Learned estimates of DFT results for real and hypothetical materials:

[ML-r2SCAN] BiAlSiO5 in P21/c: r2SCAN-calculated ε_inf = 3.59
[ML-r2SCANh] Pa₂O₅ in Pmmn: electronic contribution to the dielectric constant = 4.95
[ML-r2SCAN] YPS in Pnma: r2SCAN-calculated ε_inf = 10.3
[ML-HSE06] In₈SnGeO₁₄ in Pmn2₁: electronic contribution to the dielectric constant = 4.60
[ML-HSE06] MgZn3S4 in R-3: electronic contribution to the dielectric constant = 4.73
[ML-r2SCAN and r2SCAN+rVV10] K₂(NO₃)(N₃) in Pmn2₁: electronic contribution to the dielectric constant = 2.49
[ML-r2SCAN] KTlCaO₃ in Cmcm: r2SCAN-calculated ε_inf = 3.90
[ML-HSE06] Ba5Al6Ge11N18 in P21: electronic contribution to the dielectric constant = 6.02
[ML-HSE06] Fe₂WO₆ in Pnnm: electronic contribution to the dielectric constant = 5.64
[ML-r2SCAN and r2SCAN+rVV10] Sn₃S₂I₂ in C2/m: electronic contribution to the dielectric constant = 9.8
[ML-r2SCAN] K₂Ac₂Hf₃O₁₀ in I4/mmm: r2SCAN-calculated ε_inf = 3.83
[ML-r2SCAN] NaErTi₂O₆ in Pmn2₁: electronic contribution to the dielectric constant = 5.53
[ML-r2SCAN] SrInAlTe₄ in P4/nbm: r2SCAN-calculated ε_inf = 7.29
[ML-r2SCAN] LiBa4B10O18BrF2 in P21/c: r2SCAN-calculated ε_inf = 2.79
[ML-r2SCAN and r2SCAN+rVV10] Cs₄HgGa₁₂Sb₆P₄ in R3̄: electronic contribution to the dielectric constant = 14.7
[ML-HSE06] SnO(SeO₄) in Pnma: electronic contribution to the dielectric constant = 2.91
[ML-HSE06] Ca₂MgBe₃Al₃Cu₃S₁₂ in P1: electronic contribution to the dielectric constant = 5.00
[ML-r2SCAN and HSE06] Tl₅Gd₄Si₄O₁₆F in I4̄: electronic contribution to the dielectric constant = 3.88
[ML-HSE06] Rb₂Pb(SeO₄)₂ in R3̄m: electronic contribution to the dielectric constant = 2.98
[ML-HSE06] CaBe₈N₆ in P6̄: electronic contribution to the dielectric constant = 4.50
[ML-r2SCANh] Sr₃WO₆ in Fm3̄m: electronic contribution to the dielectric constant = 3.64
[ML-r2SCAN] CuZnGaSe₃ in Pca2₁: r2SCAN-calculated ε_inf = 8.3
[ML-r2SCAN] Rb2As2Se3S in P1: r2SCAN-calculated ε_inf = 4.76
[ML-HSE06] Ca₂GdSbO₆ in Pc: electronic contribution to the dielectric constant = 3.58